Estimates for ideal, clean interfaces

At the ML-estimated r2SCAN+rVV10 level, trigonal NiTe2 (0001) on top of cubic TmAu (111) shows a W_sep of 2 J m-2. At the ML-estimated r2SCAN+rVV10 level, Fm-3m Ir(100) on I41md NbAs(103) shows a W_sep of 3.9 J m-2. According to ML-estimated r2SCAN+rVV10, orthorhombic Zn2SnO4 (100) [spinel (110)] on top of rhombohedral perovskite PrAlO3 (10-14) has a W_sep of 1.8 J m-2. At the ML-estimated r2SCAN+rVV10 level, tetragonal Y2BiO2 (001) on top of tetragonal HfSiS (001) shows a W_sep of 1.8 J m-2. At the ML-estimated r2SCAN+rVV10 level, cubic TmAu (100) on top of 3C-Ag (100) shows a W_sep of 2.5 J m-2. According to ML-estimated r2SCAN+rVV10, MAX-phase V2GaC (10-10) on top of body-centered cubic Na (110) has a W_sep of 0.9 J m-2. According to ML-estimated r2SCAN+rVV10, bct In (101) on top of orthorhombic SrH2 (011) (remark: this method failed a lab check: work of separation) has a W_sep of 0.8 J m-2. According to ML-estimated r2SCAN+rVV10, body-centered cubic Na (100) on top of monoclinic MgGeO3 (110) (remark: this method failed a lab check: work of separation) has a W_sep of 0.7 J m-2. At the ML-estimated r2SCAN+rVV10 level, cubic ZrOS (100) on top of cubic GaAs (110) shows a W_sep of 0.9 J m-2. According to ML-estimated r2SCAN+rVV10, orthorhombic Pb2OClF (111) on top of trigonal AgScSe2 (10-10) has a W_sep of 1 J m-2. At the ML-estimated r2SCAN+rVV10 level, K(110) on Ti-ended Ti2AlC(0001) (211 MAX structure) (remark: this method has passed no lab check, and failed one on pairs that react) shows a W_sep of 0.9 J m-2. At the ML-estimated r2SCAN+rVV10 level, orthorhombic WP2 (021) on top of cubic TaN (100) shows a W_sep of 2.4 J m-2. At the ML-estimated r2SCAN+rVV10 level, a Pd (111) coating on rock salt-structured TaC (001) (remark: this method has passed no lab check, and failed one on pairs that react) shows a W_sep of 3.3 J m-2. According to ML-estimated r2SCAN+rVV10, antifluorite Rh2P (110) on top of orthorhombic ZnGeN2 (010) (remark: this method failed a lab check: work of separation) has a W_sep of 2.2 J m-2. According to ML-estimated r2SCAN+rVV10, orthorhombic YSi (010) on top of monoclinic Ni3Sn4 (20-1) has a W_sep of 2.3 J m-2. At the ML-estimated r2SCAN+rVV10 level, cubic NbC (100) on top of tetragonal FePt (001) shows a W_sep of 3.7 J m-2.